ML-r²SCAN+rVV10 gives ScOBr (2L) (remark: this method failed a lab check) a separation work of 0.213 J m-2.

ML-r²SCAN+rVV10 with HSE06 band edges gives the Pd(100)–1L-SnSe2 interface (remark: this method failed a lab check) an n-type SBH of 0.15 eV.

ML-r²SCAN gives the (001) surface of Cr3Hf2C4 [C2/m] a WF of 3.91 eV.

ML-r²SCAN+rVV10 predicts that cubic YMg(100)/hexagonal BaAg5(10-10) (remark: this method failed a lab check) has an interface separation energy of 2.24 J m-2.

ML-r²SCAN predicts that the (103) face of intermetallic Zr3Co2 [I4/mmm, No. 139] has a WF of 3.68 eV.

ML-r²SCAN gives CeTi2P (cerium titanium phosphide) [Cmmm, No. 65] a direction-averaged coefficient of linear thermal expansion (CLTE) at 300 K of 8.9 10⁻⁶/K.

an ML model of a dielectric-dependent hybrid + spin-orbit coupling predicts that a KTaO3/YSc0.25In0.75O3 heterostructure (substrate: NdScO3(001)) (remark: this method failed a lab check) has a valence band offset ΔEv (positive if lower in YSc0.25In0.75O3) of -0.02 eV.

ML-r²SCAN+rVV10 with HSE06 band edges predicts that Os(0001) on SiC(10−10) (4H structure) has an n-type SBH of 1.83 eV.

ML-r²SCAN predicts that W4MnSi2 (tungsten manganese silicide) [Cmmm, No. 65] has a plasma frequency of 3.48 eV.

ML-r²SCAN gives a pair of Ca_Zn and Zn_Ca antisite defects in Na2CaZnAs2 (sodium calcium zinc arsenide) [P2_1/m, No. 11] (charge: 0) an E_f (close antisite pair) of 1.85 eV.

ML-r²SCAN predicts that the (211) face of Be16Mg16STe31 [Imm2, No. 44] has a surface energy γ of 0.45 J m-2.

an ML model of a learned potential gives amorphous Al52Si48 oxynitride with 40% N a mass per unit volume of 2.84 g cm⁻³.

ML-r²SCAN+rVV10 gives the (102) surface of Er2CoSi3 [Fmmm] a WF of 4.01 eV.

ML-r²SCAN with HSE06 band edges predicts that fluorine substituting for oxygen in InGaO3 (indium gallium oxide) [R-3, No. 148] (growth conditions most conducive to defect formation) (remark: further charges may be stable) has a defect formation energy E^f for a mid-gap Fermi level of -1.31 eV.

ML-r²SCAN+rVV10 gives Gd3Au3Sb4 (gadolinium gold antimonide) [I-43d, No. 220] an electron effective mass m* of 0.29 m_e.

ML-r²SCAN+rVV10 predicts that the (10-10) surface of La2PdAs2 [P63/mmc] has a surface energy γ of 1.25 J m-2.